| formula | theory | remark | n-type barrier height [eV] |
|---|---|---|---|
| Ti3Pd5 on top of AlN(000-1) | ML-r2SCAN with HSE06 band edges | this method failed a lab check | 2.5 |